{"compound": "amorphous As27S73", "method": "an ML model of a learned potential", "volumetric mass density [g cm⁻³]": 2.63}
{"compound": "amorphous S69Sr31 oxide", "method": "an ML model of a learned potential", "volumetric mass density [g cm⁻³]": 3.41}
{"compound": "amorphous Sb64Mg19Ti17 oxide", "method": "an ML model of a learned potential", "volumetric mass density [g cm⁻³]": 4.34}
{"compound": "GeAsS glass (atomic ratio Ge:As:S = 48:8:44)", "method": "an ML model of a learned potential", "volumetric mass density [g cm⁻³]": 3.73}
{"compound": "Si29.6Y4.4O65.9 glass", "method": "an ML model of a learned potential", "volumetric mass density [g cm⁻³]": 2.52}
{"compound": "GeAsTeSe glass (atomic ratio Ge:As:Te:Se = 10:58:15:17)", "method": "an ML model of a learned potential", "volumetric mass density [g cm⁻³]": 4.71}
{"compound": "GaScS glass (atomic ratio Ga:Sc:S = 21:18:61)", "method": "an ML model of a learned potential", "volumetric mass density [g cm⁻³]": 3.32}
{"compound": "AsSeS glass (atomic ratio As:Se:S = 15:52:33)", "method": "an ML model of a learned potential", "volumetric mass density [g cm⁻³]": 3.47}
{"compound": "amorphous Ge41Se59", "method": "an ML model of a learned potential", "volumetric mass density [g cm⁻³]": 4.43}
{"compound": "Si29.6Mg5.6O64.8 glass", "method": "an ML model of a learned potential", "volumetric mass density [g cm⁻³]": 2.27}
{"compound": "AlSe glass (atomic ratio Al:Se = 45:55)", "method": "an ML model of a learned potential", "volumetric mass density [g cm⁻³]": 3.59}
{"compound": "GeSeS glass (atomic ratio Ge:Se:S = 30:19:51)", "method": "an ML model of a learned potential", "volumetric mass density [g cm⁻³]": 2.79}
{"compound": "Sr21.7Si13.3Al6.7O58.3 glass", "method": "an ML model of a learned potential", "volumetric mass density [g cm⁻³]": 3.68}
{"compound": "amorphous Si65Sr25Ti10 oxynitride with 30% N", "method": "an ML model of a learned potential", "volumetric mass density [g cm⁻³]": 3.22}
{"compound": "GaGeSe glass (atomic ratio Ga:Ge:Se = 5:5:90)", "method": "an ML model of a learned potential", "volumetric mass density [g cm⁻³]": 4.11}
{"compound": "Si25.2Ti6.7Y1.7O66.4 glass", "method": "an ML model of a learned potential", "volumetric mass density [g cm⁻³]": 2.50}
{"compound": "amorphous Ge33Si15Se39S13", "method": "an ML model of a learned potential", "volumetric mass density [g cm⁻³]": 3.76}
{"compound": "Ta13Al12.6Si7.7O66.7 glass", "method": "an ML model of a learned potential", "volumetric mass density [g cm⁻³]": 4.54}
{"compound": "amorphous Ge58As10Si6Se21S5", "method": "an ML model of a learned potential", "volumetric mass density [g cm⁻³]": 4.55}
{"compound": "amorphous Si94Y6 oxynitride with 10% N", "method": "an ML model of a learned potential", "volumetric mass density [g cm⁻³]": 2.47}
{"compound": "Sc–Si–Y–Ti–O–N glass (19.3 at.% Sc, 10.5 at.% Si, 7.2 at.% Y, 3.2 at.% Ti, 44.8 at.% O and 14.9 at.% N)", "method": "an ML model of a learned potential", "volumetric mass density [g cm⁻³]": 3.88}
{"compound": "amorphous Si68Ta23Al5Ti4 oxide", "method": "an ML model of a learned potential", "volumetric mass density [g cm⁻³]": 3.32}
{"compound": "amorphous Si69La19Y12 oxynitride with 12% N", "method": "an ML model of a learned potential", "volumetric mass density [g cm⁻³]": 3.59}
{"compound": "Te21.4Al9.6La4.6O64.3 glass", "method": "an ML model of a learned potential", "volumetric mass density [g cm⁻³]": 4.53}
{"compound": "Si–Sr–Ta–O–N glass (24.1 at.% Si, 7.7 at.% Sr, 4.7 at.% Ta, 55.3 at.% O and 8.3 at.% N)", "method": "an ML model of a learned potential", "volumetric mass density [g cm⁻³]": 3.62}
{"compound": "Ta20.1Si5.6Y5.2O69.1 glass", "method": "an ML model of a learned potential", "volumetric mass density [g cm⁻³]": 5.90}
{"compound": "Si31.4Y2.4O66.3 glass", "method": "an ML model of a learned potential", "volumetric mass density [g cm⁻³]": 2.35}
{"compound": "AsTe glass (atomic ratio As:Te = 9:91)", "method": "an ML model of a learned potential", "volumetric mass density [g cm⁻³]": 5.81}
{"compound": "GeAsSe glass (atomic ratio Ge:As:Se = 25:26:49)", "method": "an ML model of a learned potential", "volumetric mass density [g cm⁻³]": 4.31}
{"compound": "Al17.9Si11Mg6.5Ta2.7O62 glass", "method": "an ML model of a learned potential", "volumetric mass density [g cm⁻³]": 3.13}
{"compound": "amorphous Si42La40Ti18 oxide", "method": "an ML model of a learned potential", "volumetric mass density [g cm⁻³]": 4.39}
{"compound": "SiAsTeSeS glass (atomic ratio Si:As:Te:Se:S = 12:39:33:6:10)", "method": "an ML model of a learned potential", "volumetric mass density [g cm⁻³]": 4.36}